Estimated by a model fitted to DFT

hexagonal AlN (11-20) on top of orthorhombic LaGaO3 (110) | ML-predicted r2SCAN+rVV10 | work per unit area to separate the interface into two free surfaces 2.3 J/m²
hexagonal HfB2 (10-11) on top of cubic YPt3 (100) | ML-predicted r2SCAN+rVV10 | work per unit area to separate the interface into two free surfaces 4.7 J/m²
tetragonal AgAlS2 (110) on top of monoclinic NdPO4 (010) | ML-predicted r2SCAN+rVV10 | work per unit area to separate the interface into two free surfaces 0.9 J/m²
orthorhombic TaNi3 (100) on top of CrSi2-type NbGe2 (10-10) | ML-predicted r2SCAN+rVV10 | work per unit area to separate the interface into two free surfaces 3.7 J/m²